Approximate values: calculated results with some random noise added.

Our approximate hybrid DFT (HSE06) estimate of the binding energy E_b (energy released on pairing) for neutral pair from neutral constituents for the complex formed by substitutional nitrogen and substitutional indium in diamond-cubic germanium is 1.9 eV.
Turning to Be in place of Ge or Si at the interface of Si0.5Ge0.5 on Si(001) (0.84×10¹⁴ per cm²) (remark: the alloy is an ordered stand-in), the approximate DFT (r2SCAN) dopant segregation energy (interface minus Si bulk) amounts to about -0.5 eV.
The approximate PBE0 binding energy E_b (energy released on pairing) for Hf(Ga)⁺ + V(Ga)⁰ -> (Hf(Ga)–V(Ga))⁺ for the complex formed by a gallium-site vacancy and a hafnium-for-gallium substitution in monoclinic gallium oxide (remark: the host may rearrange around Hf_Ga–v_Ga(+1); Hf_Ga–v_Ga can rearrange into a lower defect; v_Ga can rearrange into a lower defect) is about -0.1 eV.
If you need the ΔE_seg (bulk reference) for the Se_Si defect at film site 13 of Si/a-Ti0.50Si0.50 interface sample 8 (coordination environment: 6 Ti, 1 Si), approximate r2SCAN (VASP, unrelaxed, cutoff ev: 450, datasets: semicore, k points: 2) gives -2.35 eV.
Within approximate hybrid DFT (HSE06), the binding energy E_b (energy released on pairing) for C(O)⁻ + Cl(O)⁺ -> (C(O)–Cl(O))⁰ for the complex formed by a chlorine-for-oxygen substitution and a carbon-for-oxygen substitution in alpha-alumina comes to 0.92 eV.
For the conduction band offset of KrF2 with respect to AlGa3N4 for tetragonal KrF2(112) on top of monoclinic AlGa3N4(010) [wurtzite (11-20)], the approximate r2SCAN+rVV10 with HSE06 band edges value is 0.36 eV.
Approximate PBE0 puts the binding energy E_b (energy released on pairing) for N(O)⁴⁺ + Sr(La)⁺ -> (N(O)–Sr(La))⁵⁺ for the complex formed by a strontium-for-lanthanum substitution and a nitrogen-for-oxygen substitution in rhombohedral lanthanum aluminate (remark: N_O–Sr_La(+5) may not be converged) at about 1.31 eV.
Note on the complex formed by an indium-for-hafnium substitution and a barium-for-hafnium substitution in monoclinic hafnium oxide: lowest energy found relative to the nearest-neighbour configuration for defects 4.54 Å apart in charge state -3 with approximate DFT (r2SCAN) is -0.1 eV.
